Output of a DFT surrogate for known or invented materials (not first-principles results).

ML-r²SCAN+rVV10 predicts that cubic BaSnO₃(100) on top of cubic InP(111)B (remark: this method failed a lab check) has an ideal work of separation of 1.52 J m-2.

ML-r²SCAN+rVV10 gives tetragonal Ti₅Si₄(001) on top of M'-GdTaO₄(001) (remark: this method failed a lab check) an ideal work of separation of 1.90 J m-2.

ML-r²SCAN+rVV10 gives P-3m1 La2O2Se(01-11) on Fm-3m Xe(100) (remark: this method failed a lab check) an ideal work of separation of 0.20 J m-2.

ML-r²SCAN+rVV10 predicts that monoclinic LuNbO₄(221̄) on top of rhombohedral InF₃(0001) (remark: this method failed a lab check) has an ideal work of separation of 1.72 J m-2.